Compound  Symmetry  Functional  Result
CsNpSe3  Pm-3m, #221  ML-r2SCAN+rVV10  DOS at EF with SOC 0.44 per eV per atom
Cs2AgCuF6  I4/mmm, #139  ML-r2SCAN shifted to the HSE06 gap  α_direct at λ = 589 nm 16 per μm